Estimates from a network trained on simulations (not first-principles results):

With ML-r2SCAN, we obtain for Pb4ZnOS2 (P2/m) a formation energy of -0.55 eV per atom.